Estimates for ideal, clean interfaces

At the ML-predicted r²SCAN+rVV10 level, Ti₃AlC (100)/BaNb₇O₉ (001) shows a work of separation per unit area of 3.4 J/m2.
According to ML-predicted r²SCAN+rVV10, trinickel phosphide (100)/nickel monoboride (010) has a work of separation per unit area of 3.2 J/m2.
According to ML-predicted r²SCAN+rVV10, CuPd (110) bonded to lanthanum phosphate (010) (monazite structure) (remark: this method failed a lab check: a work of adhesion's change between two substrates) has an interface separation energy of 0.7 J/m2.
At the ML-predicted r²SCAN+rVV10 level, ditellurium pentoxide (001)/MgO₂H₂ (0001) shows a work of separation per unit area of 0.4 J/m2.
At the ML-predicted r²SCAN+rVV10 level, BaMoO₃ (100)/Ga₂AsP (112) [zincblende (110)] (remark: this method failed a lab check: work of separation) shows a work of separation per unit area of 0.9 J/m2.
At the ML-predicted r²SCAN+rVV10 level, strontium (111) bonded to zirconia (110) (polar orthorhombic hafnia structure) (remark: this method failed a lab check: a work of adhesion's change between two substrates) shows an interface separation energy of 1.3 J/m2.
At the ML-predicted r²SCAN+rVV10 level, LaCu₂ (0001)/aluminum phosphide (111)A (remark: this method failed a lab check: work of separation) shows a work of separation per unit area of 2 J/m2.
At the ML-predicted r²SCAN+rVV10 level, PtCoO₂ (011̄2)/ε-GaSe (0001) (remark: this method failed a lab check: work of separation) shows a work of separation per unit area of 0.4 J/m2.
At the ML-predicted r²SCAN+rVV10 level, BaAgSb (101̄0)/rubidium tetrafluoroaluminate (001) shows a work of separation per unit area of 0.4 J/m2.
According to ML-predicted r²SCAN+rVV10, I4/mmm ZrAl3(001) on Pnnm RuAs2(101) (remark: this method failed a lab check: work of separation) has a work of separation per unit area of 2.8 J/m2.
At the ML-predicted r²SCAN+rVV10 level, osmium diantimonide (010)/tin disulfide (0001) shows a work of separation per unit area of 0.3 J/m2.
At the ML-predicted r²SCAN+rVV10 level, diplatinum silicide (112)/Zr₃Si (110) shows a work of separation per unit area of 4.2 J/m2.
According to ML-predicted r²SCAN+rVV10, tungsten mononitride (0001)/Nb₅N₆ (0001) has a work of separation per unit area of 3.8 J/m2.
According to ML-predicted r²SCAN+rVV10, P21/c As2Se3(010) on F-43m ScNiSb(110) has a work of separation per unit area of 1.2 J/m2.
According to ML-predicted r²SCAN+rVV10, iron diarsenide (001)/MgMoN₂ (0001) has a work of separation per unit area of 1.8 J/m2.
At the ML-predicted r²SCAN+rVV10 level, zinc germanium nitride (010)/calcium titanate (010) shows a work of separation per unit area of 2.3 J/m2.
According to ML-predicted r²SCAN+rVV10, Ta₃B₂ (110)/praseodymium dihydride (110) has a work of separation per unit area of 2.6 J/m2.
According to ML-predicted r²SCAN+rVV10, hafnium diselenide (0001)/SrCuAs (0001) has a work of separation per unit area of 0.8 J/m2.
At the ML-predicted r²SCAN+rVV10 level, platinum manganese (101)/beryllium oxide (0001)A (remark: this method failed a lab check: work of separation) shows a work of separation per unit area of 2 J/m2.
According to ML-predicted r²SCAN+rVV10, chromium dioxide (110)/SrMg₂N₂ (0001) (remark: this method failed a lab check: work of separation) has a work of separation per unit area of 2 J/m2.
At the ML-predicted r²SCAN+rVV10 level, erbium (101̄0)/iron monoboride (110) shows a work of separation per unit area of 3.5 J/m2.
According to ML-predicted r²SCAN+rVV10, zirconium dichloride (0001)/4H silicon carbide (0001)B has a work of separation per unit area of 0.3 J/m2.
At the ML-predicted r²SCAN+rVV10 level, Pm-3m Cu3Au(100) on Fm-3m Ag(100) shows a work of separation per unit area of 2.8 J/m2.
At the ML-predicted r²SCAN+rVV10 level, tungsten carbide (112̄0)/vanadium aluminum carbide (0001) shows a work of separation per unit area of 6.2 J/m2.
At the ML-predicted r²SCAN+rVV10 level, V₃Sn (100)/zinc germanium phosphide (100) (remark: this method failed a lab check: work of separation) shows a work of separation per unit area of 2.8 J/m2.
At the ML-predicted r²SCAN+rVV10 level, β-Co (110)/zirconium silicon selenide (001) shows a work of separation per unit area of 1.5 J/m2.
According to ML-predicted r²SCAN+rVV10, F-43m NiMnSb(111) on Fddd RuGa2(010) (remark: this method failed a lab check: work of separation) has a work of separation per unit area of 3.1 J/m2.
According to ML-predicted r²SCAN+rVV10, PZT 50/50 (100) [perovskite (110)]/cubic cesium lead bromide (110) has a work of separation per unit area of 0.9 J/m2.
At the ML-predicted r²SCAN+rVV10 level, calcium sulfide (100)/magnesium aluminate (100) shows a work of separation per unit area of 1.5 J/m2.
According to ML-predicted r²SCAN+rVV10, BaPd (010)/Ni₃Ge (100) has a work of separation per unit area of 2.1 J/m2.
According to ML-predicted r²SCAN+rVV10, P63/mmc MoS2(0001) on C2/c VS4(11-1) has a work of separation per unit area of 0.3 J/m2.
According to ML-predicted r²SCAN+rVV10, YRh₂ (111)/rhenium (0001) has a work of separation per unit area of 3.9 J/m2.